Neither calculated nor measured, every value below is a machine-learned model's estimate of what the named method would find. Some random noise has been added.

With exchange and correlation described by ML-HSE06, the binding energy (positive if they attract) (between neutral defects) for a nearest-neighbor Al_{Ca}–Ga_{Ca} pair in fluorite CaF₂ is 1.2 eV.
The binding energy (positive if they attract) (between neutral defects) that ML-HSE06 assigns to an interstitial Mo atom paired with Be substituting for Si (Mo_i–Be_Si) in sinoite (N2OSi2) is 5.94 eV.
Note on the Zr_i defect at the junction of Ta and Ge(100) (remark: an idealized interface): interfacial segregation energy with ML-r2SCAN is -2.7 eV.
ML-HSE06 puts the pairing energy (positive = bound) for neutral pair from neutral constituents for a Bi substitutional neighboring interstitial Fe in diamond cubic Si at about 0.2 eV.
The ML-HSE06 result for the association energy (neutral pair from neutral constituents, energy released on pairing) of the vacancy-hydrogen pair (V_Zn–H_i) in cubic zinc(II) sulfide is 4.2 eV.
Next is the Pb(111)/HfGeO4(112) junction incorporating N impurities at 4.7e14 cm⁻² (remark: not checked against measurements), where ML-r2SCAN puts the work of separation (relaxed separated slabs minus the joined interface, per unit area, with the impurity on its preferred side) at 0.2 J/m2.
